Machine-learning estimates, not calculations

Within ML-predicted HSE06, the Ti_Mo-Li_i pair in 2H-MoS2 in P63/mmc is found to have a binding energy (positive if they attract) (Ti_Mo(-1) + Li_i(+1) → Ti_Mo–Li_i(0)) of 0.48 eV.
The 1NN complex of the W_Hf substitutional defect with one Nb atom in place of a host Hf atom in monoclinic HfO2 was studied in ML-estimated HSE06, where its energy released by the reaction Nb_Hf(+1) + W_Hf(+1) → Nb_Hf–W_Hf(+2) equals -0.11 eV.
A complex of the Ag-on-Si substitution and the Ge-on-Si substitution at nearest-neighbour separation in β-Si3N4 was studied in ML-predicted HSE06, where its binding energy when E_F lies at the conduction band's bottom equals -1.82 eV.
Within surrogate HSE06, the W_La substitutional defect adjacent to Ca at a site normally held by La in rhombohedral LaAlO3 in R-3c is found to have a fixed-charge binding energy (q = +2) of 0.53 eV.
Interstitial N immediately neighbouring a single Y atom replacing Ga in zinc-blende GaAs was studied in ML-estimated HSE06, where its binding energy of the complex formed via Y_Ga(0) + N_i(+1) → Y_Ga–N_i(+1) equals 0.38 eV.
O substituting for N next to Sn replacing an Al atom in wurtzite AlN was studied in ML-estimated HSE06, where its pair binding energy for a Fermi level at the conduction band's bottom equals 1.76 eV.
Within ML-estimated HSE, a Ga dopant on a C site adjacent to a vanadium dopant on a C site in 3C-carborundum in F4̄3m is found to have an Eb (> 0 is attractive) for neutral pair from neutral constituents of 1.49 eV.
Within surrogate HSE06, K at an Al site next to P on the Al site in α-Al2O3 in R-3c is found to have a fixed-charge binding energy (q = +2) of 1.09 eV.
As on Si's site next to Pd on Si's site in silicon was studied in ML-estimated HSE06, where its binding energy (positive if they attract) (Fermi level at the valence band's top) equals 0.05 eV.
B in place of one Si atom next to Bi replacing a Ge atom in zinc-blende SiGe in F-43m (an ordered alloy) was studied in estimated HSE06, where its fixed-charge binding energy for B_Si(-1) + Bi_Ge(+1) → B_Si–Bi_Ge(0) equals 0.56 eV.
Within estimated HSE06, a complex of a zirconium atom occupying a gallium site and an extra, interstitial fluorine atom in β-Ga2O3 is found to have a binding energy (positive if they attract) (Zr_Ga(+1) + F_i(0) → Zr_Ga–F_i(+1)) of 0.45 eV.
A vacancy of Ga next to a vacancy of Ga in wurtzite GaN was studied in surrogate HSE06, where its complex binding energy for total charge 0 equals 1.22 eV.
Within surrogate HSE06, the Si_Y-Cu_i complex in bixbyite Y2O3 is found to have a binding energy of the pair in charge state +4 of 0.15 eV.
B on Cd's site next to interstitial Fe in zinc-blende CdTe was studied in ML-predicted HSE06, where its pair binding energy for a Fermi level at the valence band's top equals -0.35 eV.
Within surrogate HSE06, Mg on Zr's site next to interstitial N in monoclinic ZrO2 is found to have a binding energy (positive if they attract) (Mg_Zr(-2) + N_i(-2) → Mg_Zr–N_i(-4)) of -0.62 eV.
Mo at a site normally held by Zn paired with substitutional P on the Se site at nearest-neighbour distance in cubic ZnSe was studied in surrogate HSE06, where its reaction energy gain for Mo_Zn(+1) + P_Se(-1) → Mo_Zn–P_Se(0) equals 0.84 eV.
A C atom occupying a S site paired with Cd at a W site in 2H-WS2 in P63/mmc was studied in surrogate HSE06, where its binding energy of the complex formed via C_S(0) + Cd_W(-1) → C_S–Cd_W(-1) equals 0.7 eV.
Within ML-estimated HSE06, Mo on the Be sublattice and a single Mo atom replacing Be on neighbouring sites in wurtzite BeO is found to have a fixed-charge binding energy for Mo_Be(-2) + Mo_Be(-1) → Mo_Be–Mo_Be(-3) of 1.15 eV.
The nearest-neighbour pair of Ag occupying one Ge site and one Y atom in place of a host Ge atom in rutile GeO2 was studied in estimated HSE06, where its binding energy for Ag_Ge(-3) + Y_Ge(-1) → Ag_Ge–Y_Ge(-4) equals -0.95 eV.
The Pd_Ge-Fe_i pair in germanium was studied in surrogate HSE06, where its binding energy (positive if they attract) (Pd_Ge(-1) + Fe_i(0) → Pd_Ge–Fe_i(-1)) equals 0.86 eV.
Interstitial Na and the Na_Si substitutional defect on neighbouring sites in hafnon, HfSiO4 was studied in ML-estimated HSE06, where its complex binding energy for total charge 0 equals 1.34 eV.
Within ML-HSE06, a complex of Si at a site normally held by In and the Be-on-In substitution at nearest-neighbour separation in bixbyite In2O3 in Ia-3 is found to have a complex binding energy for total charge 0 of 0.64 eV.
Within estimated HSE06, sodium on the indium site beside nitrogen on the arsenic site in CuAu-I ordered InGaAs2 (an ordered alloy) is found to have a binding energy (positive if they attract) (N_As(0) + Na_In(-1) → N_As–Na_In(-1)) of 0.73 eV.
Se substituting for O paired with the In_Sn substitutional defect at nearest-neighbour distance in rutile SnO2 in P42/mnm was studied in ML-predicted HSE06, where its binding energy with the Fermi level at the conduction band's bottom equals 0.15 eV.